1. Os (0001) coating on TiAl-terminated antiperovskite-type Ti3AlN (001): ML-r²SCAN+rVV10 (remark: this method failed a lab check) work of separation W_sep 4.72 J m⁻²
2. Tl (0001) coating on lithiophosphate-type Li3PO4 (110): ML-r²SCAN+rVV10 (remark: this method failed a lab check) work of separation W_sep 0.29 J m⁻²
3. Ta (110) coating on wurtzite-type ZnO (11−20): ML-r²SCAN+rVV10 (remark: this method failed a lab check) work of separation W_sep 2.84 J m⁻²
4. CuZn (110) coating on CuAl2-type Ni2B (112): ML-r²SCAN+rVV10 (remark: this method failed a lab check) work of separation W_sep 3.47 J m⁻²
5. AgMg (110) coating on CuAl2-type Ni2B (101): ML-r²SCAN+rVV10 (remark: this method failed a lab check) work of separation W_sep 2.97 J m⁻²
6. V (110) coating on olivine-type BeAl2O4 (100): ML-r²SCAN+rVV10 (remark: this method failed a lab check) work of separation W_sep 2.24 J m⁻²
7. Pd (111) coating on TaN (10−11) (ε-TaN type): ML-r²SCAN+rVV10 (remark: this method failed a lab check) work of separation W_sep 3.66 J m⁻²
8. Pb (001) coating on shcherbinaite-type V2O5 (001): ML-r²SCAN+rVV10 (remark: this method failed a lab check) work of separation W_sep 0.72 J m⁻²
9. Ni (001) coating on rock salt-type NaCl (110): ML-r²SCAN+rVV10 (remark: this method failed a lab check) work of separation W_sep 0.74 J m⁻²
10. Al (001) coating on YB-terminated aluminium diboride-type YB2 (11−21): ML-r²SCAN+rVV10 (remark: this method failed a lab check) work of separation W_sep 2.44 J m⁻²
11. Pd (001) coating on Si-terminated FeSi-type CoSi (111): ML-r²SCAN+rVV10 (remark: this method failed a lab check) work of separation W_sep 4.02 J m⁻²
12. Zn (0001) coating on monoclinic tungsten trioxide-type WO3 (−101): ML-r²SCAN+rVV10 (remark: this method failed a lab check) work of separation W_sep 0.50 J m⁻²
13. La(001) on ScB2(10−11) (aluminium diboride structure): ML-r²SCAN+rVV10 (remark: this method failed a lab check) work of separation W_sep 2.39 J m⁻²
14. Rh(001) on Ta2C(0001) (anti-CdI2 structure): ML-r²SCAN+rVV10 (remark: this method failed a lab check) work of separation W_sep 6.47 J m⁻²
15. Pd (111) coating on Ta-terminated TaN (10−11) (tungsten carbide type): ML-r²SCAN+rVV10 (remark: this method failed a lab check) work of separation W_sep 4.99 J m⁻²
16. Sb (0001) coating on Co2Si-type Ni2Si (101): ML-r²SCAN+rVV10 (remark: this method failed a lab check) work of separation W_sep 1.44 J m⁻²
17. Cu (111) coating on rock salt-type LiCl (110): ML-r²SCAN+rVV10 (remark: this method failed a lab check) work of separation W_sep 0.54 J m⁻²
18. Bi (0001) coating on rock salt-type KCl (110): ML-r²SCAN+rVV10 (remark: this method failed a lab check) work of separation W_sep 0.19 J m⁻²
19. W(110) on MgB-ended MgB2(10−14) (aluminium diboride structure): ML-r²SCAN+rVV10 (remark: this method failed a lab check) work of separation W_sep 3.60 J m⁻²
20. Cr (110) coating on Si-terminated X1 oxyorthosilicate-type La2SiO5 (010): ML-r²SCAN+rVV10 (remark: this method failed a lab check) work of separation W_sep 1.39 J m⁻²
21. Mo (110) coating on calcite-type MgCO3 (10−14): ML-r²SCAN+rVV10 (remark: this method failed a lab check) work of separation W_sep 0.75 J m⁻²
22. Cu3Au (111) coating on rhombohedral perovskite-type LaAlO3 (10−14): ML-r²SCAN+rVV10 (remark: this method failed a lab check) work of separation W_sep 1.04 J m⁻²
23. Na (110) coating on anti-CdI2-type Nb2C (01−11): ML-r²SCAN+rVV10 (remark: this method failed a lab check) work of separation W_sep 1.15 J m⁻²
24. Fe(110) on Mg-ended MgB2(0001) (aluminium diboride structure): ML-r²SCAN+rVV10 (remark: this method failed a lab check) work of separation W_sep 3.18 J m⁻²